At the ML-DFT-r2SCAN level, Ca3MoO (P21) shows a stiffness coefficient c13 of 27 GPa.
At the ML-DFT-r2SCAN level, CaMnTcO₆ (C2/m, No. 12) shows a stiffness coefficient c13 of 50 GPa.
At the ML-DFT-r2SCAN level, Mg₂CuSb (P6₃/mmc, No. 194) shows a stiffness coefficient c13 of 28 GPa.
At the ML-r2SCAN+rVV10 level, (H₃O)Ag(HSeO₄)₂ (P2₁/c, No. 14) shows a stiffness coefficient c13 of 23 GPa.